ML estimates for possibly hypothetical materials

Calculations on Er2GeO5 [C2/c] (at 300 K) with ML-r²SCAN yield a polycrystalline lattice thermal conductivity (100 nm grain size) of 2.16 W m-1 K-1.
Calculations on BaCaGeSe4 [P2_1/m] (at 300 K) with ML-r2SCAN+rVV10 yield a polycrystalline lattice thermal conductivity (100 nm grain size) of 0.53 W m-1 K-1.
With ML-r²SCAN, we obtain for BaSeO4 [P21/c] (at 300 K) a polycrystalline lattice thermal conductivity (100 nm grain size) of 1.01 W m-1 K-1.
Calculations on BaSe6Br2 [P-1] (at 300 K) with ML-r2SCAN+rVV10 yield a polycrystalline lattice thermal conductivity (100 nm grain size) of 0.52 W m-1 K-1.
Calculations on Ra2Lu2O5 [Ima2] (at 300 K) with ML-r²SCAN yield a polycrystalline lattice thermal conductivity (100 nm grain size) of 1.73 W m-1 K-1.
Calculations on Y6PoO12 [R-3] (at 300 K) with ML-r²SCAN yield a polycrystalline lattice thermal conductivity (100 nm grain size) of 3.53 W m-1 K-1.
With ML-r2SCAN+rVV10, we obtain for Sr3HfNbP3PbO4 [C2] (at 300 K) a polycrystalline lattice thermal conductivity (100 nm grain size) of 1.63 W m-1 K-1.
Calculations on FeP3O11 [C2/c] (at 300 K) with ML-r2SCAN+U yield a polycrystalline lattice thermal conductivity (100 nm grain size) of 1.57 W m-1 K-1.
With ML-r2SCAN+rVV10, we obtain for Sb2Cu2ZrSe5 [C2/m] (at 300 K) a polycrystalline lattice thermal conductivity (100 nm grain size) of 0.85 W m-1 K-1.
With ML-r2SCAN+U, we obtain for CoMnAlO6 [P4_2nm] (at 300 K) a polycrystalline lattice thermal conductivity (100 nm grain size) of 17.9 W m-1 K-1.
Calculations on Mg3CdPd6S9O4 [P-43m] (at 300 K) with ML-r2SCAN+rVV10 yield a polycrystalline lattice thermal conductivity (100 nm grain size) of 2.15 W m-1 K-1.
With ML-r²SCAN, we obtain for AcYLu4CN2O7 [P2_1/c] (at 300 K) a polycrystalline lattice thermal conductivity (100 nm grain size) of 2.02 W m-1 K-1.
With ML-r²SCAN, we obtain for Be3Ga2Te6 [R3] (at 300 K) a polycrystalline lattice thermal conductivity (100 nm grain size) of 3.69 W m-1 K-1.
With ML-r2SCAN+rVV10, we obtain for Ag2CdSnS2Se2 [Fmm2] (at 300 K) a polycrystalline lattice thermal conductivity (100 nm grain size) of 0.50 W m-1 K-1.
Calculations on NdP3O9 [P-3m1] (at 300 K) with ML-r2SCAN+U yield a polycrystalline lattice thermal conductivity (100 nm grain size) of 1.40 W m-1 K-1.
Calculations on Ti3CdB9SO18 [C2/c] (at 300 K) with ML-r2SCAN+rVV10 yield a polycrystalline lattice thermal conductivity (100 nm grain size) of 3.23 W m-1 K-1.
Calculations on K2SrCl4 [Pbam] (at 300 K) with ML-r2SCAN+rVV10 yield a polycrystalline lattice thermal conductivity (100 nm grain size) of 0.97 W m-1 K-1.
With ML-r2SCAN+rVV10, we obtain for Cd4Ga7SbSe13 [R3m] (at 300 K) a polycrystalline lattice thermal conductivity (100 nm grain size) of 1.98 W m-1 K-1.
With ML-r²SCAN, we obtain for Fr2LiPO4 [Cmc2_1] (at 300 K) a polycrystalline lattice thermal conductivity (100 nm grain size) of 0.89 W m-1 K-1.
Calculations on ordered Cd0.25Mg0.75Te [P-43m] (at 300 K) with ML-r2SCAN+rVV10 yield a polycrystalline lattice thermal conductivity (100 nm grain size) of 2.99 W m-1 K-1.
With ML-r2SCAN+rVV10, we obtain for Ba2Cu2ZrS5 [C2/m] (at 300 K) a polycrystalline lattice thermal conductivity (100 nm grain size) of 1.53 W m-1 K-1.
With ML-r²SCAN, we obtain for Ca2CuIrC2O10 [C2/m] (at 300 K) a polycrystalline lattice thermal conductivity (100 nm grain size) of 2.38 W m-1 K-1.
Calculations on Ba2Y2S5 [Pmc2_1] (at 300 K) with ML-r²SCAN yield a polycrystalline lattice thermal conductivity (100 nm grain size) of 1.41 W m-1 K-1.
With ML-r²SCAN, we obtain for BaCuScS3 [Cmcm] (at 300 K) a polycrystalline lattice thermal conductivity (100 nm grain size) of 2.33 W m-1 K-1.
With ML-r²SCAN, we obtain for CaMgGe3S4O4 [P1] (at 300 K) a polycrystalline lattice thermal conductivity (100 nm grain size) of 1.32 W m-1 K-1.
With ML-r2SCAN+rVV10, we obtain for Ba3YAl3Te2S7 [P-1] (at 300 K) a polycrystalline lattice thermal conductivity (100 nm grain size) of 0.97 W m-1 K-1.
Calculations on SrIn2Se4 [I-42d] (at 300 K) with ML-r2SCAN+rVV10 yield a polycrystalline lattice thermal conductivity (100 nm grain size) of 0.83 W m-1 K-1.
Calculations on Li2PuF6 [R-3] (at 300 K) with ML-r2SCAN+U yield a polycrystalline lattice thermal conductivity (100 nm grain size) of 2.14 W m-1 K-1.
Calculations on Sr3RuO5 [C2/c] (at 300 K) with ML-r²SCAN yield a polycrystalline lattice thermal conductivity (100 nm grain size) of 2.41 W m-1 K-1.
Calculations on Ca4NiO6 [R-3c] (at 300 K) with ML-r2SCAN+U yield a polycrystalline lattice thermal conductivity (100 nm grain size) of 4.6 W m-1 K-1.
With ML-r²SCAN, we obtain for BaTa2O6 [P63/mcm] (at 300 K) a polycrystalline lattice thermal conductivity (100 nm grain size) of 2.93 W m-1 K-1.
With ML-r²SCAN, we obtain for MgLa4O7 [C2/c] (at 300 K) a polycrystalline lattice thermal conductivity (100 nm grain size) of 1.94 W m-1 K-1.